Machine-learning estimates, not calculations

estimated hybrid DFT (HSE06) gives Cu migration by the vacancy mechanism in Sc2O3 (Ia-3) (bixbyite, on Sc's site, paired with a vacancy of Sc, charge -4) a migration barrier of 2.25 eV.

surrogate DFT (r2SCAN) predicts that Zr migration by the vacancy mechanism in SiC (P63mc) (4H, on C's site, paired with a vacancy of C, charge 0) has a migration barrier of 5.14 eV.